Calculated results with some random noise added

* monoclinic ZrO2, complex of Ga in place of one Zr atom and a vacancy on the O site: approximate HSE06 position of the -1/-2 level above the VBM 5.09 eV
* α-Al2O3, Si_Al-V_Al complex: approximate HSE06 (remark: Si_Al–v_Al can rearrange into a lower defect) depth of the +1/0 level below the CBM 7.04 eV
* crystalline InGaZnO4, with Ga and Zn ordered in rows, oxygen vacancy next to a missing zinc atom: approximate HSE06 binding energy (Fermi level at mid-gap) 1.87 eV
* HfO2 in Pca21, Fe_int in charge state +3, polar orthorhombic, unpaired electrons: 1: approximate r2SCAN (remark: If the spin changes on the way, to 5 unpaired electrons, the barrier in r2SCAN could be as low as 2.20 eV; If the spin changes on the way, to 5 unpaired electrons, the barrier in HSE06 could be as low as 2.04 eV; If the spin changes on the way, to 3 unpaired electrons, the barrier in r2SCAN in the smaller cell could be as low as 2.30 eV) hopping barrier for long-range diffusion (along [0 0 1]) 2.51 eV
* α-GaN, nearest-neighbour pair of the Ge_Ga substitutional defect and substitutional S on the N site: approximate HSE06 binding energy at E_F = the conduction band's bottom -0.3 eV
* wurtzite AlN, Ga interstitial, q = +3: approximate r2SCAN migration barrier (within the (0 0 1) plane) 1.53 eV
* HfZrO4 in Pc, C_O-W_Hf pair, an ordered alloy: approximate HSE06 binding energy (positive if they attract) (C_O(-2) + W_Hf(0) → C_O–W_Hf(-2)) 0.94 eV
* SiC in F-43m, Ag migration by the interstitial mechanism, 3C, charge +1: approximate r2SCAN long-range migration barrier (in all three dimensions) 1 eV
* C in Fd-3m, Be replacing a C atom next to a Be atom occupying a C site: approximate HSE06 binding energy (Fermi level at mid-gap) 1.4 eV
* α-quartz SiO2 in P3221, Mg_Si-K_i complex: approximate HSE06 (remark: the host may rearrange around Mg_Si(0)) neutral-state association energy 7.43 eV
* silicon, complex of Ga at a Si site and a Ni_i interstitial: approximate HSE06 (remark: at or just beyond a band edge in HSE06) transition level above valence band (+1/0) 0.23 eV
* zinc-blende InP, +2 state of Ge in interstitial configuration: approximate r2SCAN kinetic barrier to long-range diffusion (in all three dimensions) 1.27 eV